Estimated by a model fitted to DFT

- Na(110)/GaS(0001) interface: ML-estimated r²SCAN+rVV10 (remark: this method failed a lab check: work of separation) interfacial work of separation 0.5 J/m^2
- Rb₂Se(110)/CdTe(110) interface: ML-estimated r²SCAN+rVV10 interfacial work of separation 0.5 J/m^2
- MoN(101̄0)/Zr₃Te(100) interface: ML-estimated r²SCAN+rVV10 interfacial work of separation 3.15 J/m^2
- P6/mmm ScB2(10-11) on P63/mmc Ru(0001): ML-estimated r²SCAN+rVV10 interfacial work of separation 4.08 J/m^2
- ScGe₂(021)/ZrC(100) interface: ML-estimated r²SCAN+rVV10 interfacial work of separation 2.08 J/m^2
- PrPt₂(110)/PrScO₃(100) interface: ML-estimated r²SCAN+rVV10 (remark: this method failed a lab check: work of separation) interfacial work of separation 1.76 J/m^2
- Sr₃SiO(100)/Cu₂O(110) interface: ML-estimated r²SCAN+rVV10 interfacial work of separation 2.22 J/m^2
- Fm-3m Cu(111) on Pm-3m ScRh3(100): ML-estimated r²SCAN+rVV10 interfacial work of separation 3.82 J/m^2
- I4/mmm ZrH2(101) on Im-3m Li(110): ML-estimated r²SCAN+rVV10 interfacial work of separation 1.43 J/m^2
- MoP₂(010)/tetragonal MoO₂(001) interface: ML-estimated r²SCAN+rVV10 interfacial work of separation 1.45 J/m^2
- YZn(100)/PbClF(001) interface: ML-estimated r²SCAN+rVV10 (remark: this method failed a lab check: work of separation) interfacial work of separation 1.5 J/m^2
- Sr₃SnO(100)/TaAs(001) interface: ML-estimated r²SCAN+rVV10 interfacial work of separation 2.04 J/m^2
- La(111) bonded to Pd-terminated PdCoO₂(0001): ML-estimated r²SCAN+rVV10 (remark: this method has passed no lab check, and failed one on pairs that react) interfacial work of separation 4.56 J/m^2
- I-42d CuPN2(100) on P-3m1 CaI2(0001): ML-estimated r²SCAN+rVV10 interfacial work of separation 0.42 J/m^2
- Ni₂In₃(0001)/TiTe₂(0001) interface: ML-estimated r²SCAN+rVV10 interfacial work of separation 0.74 J/m^2
- Hf₃Te₂(001)/TiSe(101̄0) interface: ML-estimated r²SCAN+rVV10 interfacial work of separation 0.28 J/m^2
- Rb₂S₃(010)/CaWO₄(001) interface: ML-estimated r²SCAN+rVV10 interfacial work of separation 0.52 J/m^2
- ErMg(111)/ScNiBi(110) interface: ML-estimated r²SCAN+rVV10 (remark: this method failed a lab check: work of separation) interfacial work of separation 2.21 J/m^2
- trigonal Pr₂O₃(0001)/TeO₂(110) interface: ML-estimated r²SCAN+rVV10 interfacial work of separation 1.27 J/m^2
- LaCuO₃(011̄2)/LaRh(010) interface: ML-estimated r²SCAN+rVV10 interfacial work of separation 4.98 J/m^2
- I-43d Y2C3(110) on Fm-3m PbF2(110): ML-estimated r²SCAN+rVV10 (remark: this method failed a lab check: work of separation) interfacial work of separation 2.43 J/m^2
- Bi₂SiO₅(100)/BiO₂(100) interface: ML-estimated r²SCAN+rVV10 interfacial work of separation 1.07 J/m^2
- Ti₃AlN(110)/TlInTe₂(110) interface: ML-estimated r²SCAN+rVV10 (remark: this method failed a lab check: work of separation) interfacial work of separation 2.7 J/m^2
- Fm-3m Na2Se(110) on Pnnm CaBr2(110): ML-estimated r²SCAN+rVV10 interfacial work of separation 0.37 J/m^2